monoclinic K3PO3S in P21/m was studied in ML-r2SCAN shifted to the HSE06 gap, where its efficiency of an ideal solar cell 0.5 μm thick by direct absorption equals 0.0 %.

SnH6S2Cl6 in P213 was studied in ML-r2SCAN+rVV10, where its volume equals 19.0 Å³ per atom.

Within ML-r²SCAN, orthorhombic UTiTa2O10 in Fddd is found to have a mean longitudinal polar phonon of 74.6 meV.

Ba6Al3Mg in P21/m was studied in ML-r²SCAN, where its cohesive energy with spin-orbit coupling equals 2.54 eV/atom.

AuInGa in P4/nmm was studied in ML-r²SCAN, where its daylight through a 10 nm film equals 13.6 %.

Within ML-r²SCAN, HgZnO2 in Pmc21 is found to have a largest shear d of 25.9 pC/N.

LaMgPtSn2 in P4/nmm was studied in ML-r²SCAN, where its volume equals 24.5 Å³ per atom.

Within ML-r²SCAN, Sm2Ru5Ga9 in I4/mmm is found to have a mean interband ε2 from 800 to 2500 nm of 23.3.

Within ML-r²SCAN, Th4Ta7C5 in P3m1 is found to have a Young's modulus of 201 GPa.

Sr4As2Se in Fd-3m was studied in ML-r2SCAN+rVV10, where its density equals 3.58 g/cm³.

A Mn atom occupying a Th lattice site in orthorhombic BaTh2O5 in Cmce was studied in ML-r2SCAN with HSE06 band edges (remark: further charges may be stable), where its transition level below conduction band (0/-1) equals 3.16 eV.

Mn3Cr2Ge3 in P63/mcm was studied in ML-r²SCAN, where its elastic constant (C44) equals 40.0 GPa.

cubic CaTaF7 (calcium heptafluorotantalate) in Pa-3 was studied in ML-r²SCAN, where its birefringence equals 0.001.

tetragonal SrLaPr2Au in P4/mmm was studied in ML-r²SCAN, where its rms Fermi velocity equals 3.04 ×10⁵ m/s.

rhombohedral RuZr3Co8 in R3m was studied in ML-r²SCAN, where its size of the spin polarisation at Fermi level equals 34.2 %.

A Mn atom occupying a Si lattice site in high-temperature barium metasilicate was studied in ML-r2SCAN, against HSE06's band edges, where its defect's deepest level, from the nearer band edge equals 2.85 eV.